# Approximate values from a learned model for known or invented materials (not calculations)

| formula | space group | method | Young's modulus [GPa] |
|---|---|---|---|
| ZrScPd2 | No. 123 | ML-DFT-r2SCAN | 82 |
| CoMo3Se4 | No. 2 | ML-DFT-PBEsol | 86 |